## MnRuAg2 (space group I4/mmm, tetragonal)
ML-DFT (r2SCAN) results
logarithmic volume derivative of the magnetic moment: 0.45

## Gd3Ga2 (space group P42/mnm)
ML-DFT (r2SCAN) results
logarithmic volume derivative of the magnetic moment: 0.03

## CaCr2S4 (space group Fd-3m, cubic)
ML-DFT (r2SCAN) results
logarithmic volume derivative of the magnetic moment: 0.35

## Mg8V8Ga3C (space group P-3m1, trigonal)
ML-DFT (r2SCAN) results
logarithmic volume derivative of the magnetic moment: 2.48

## HfLaCoSi2 (space group C2/m)
ML-DFT (r2SCAN) results
logarithmic volume derivative of the magnetic moment: 3.46

## Ti9GaCo2Mo3Rh (space group P1, triclinic)
ML-DFT (r2SCAN) results
logarithmic volume derivative of the magnetic moment: 4.90

## Ba2MnSe2F2 (space group Cc)
ML-DFT (r2SCAN) results
logarithmic volume derivative of the magnetic moment: 0.11

## V2GaNiIr2Pd2 (space group P-4m2)
ML-DFT (r2SCAN) results
logarithmic volume derivative of the magnetic moment: 3.22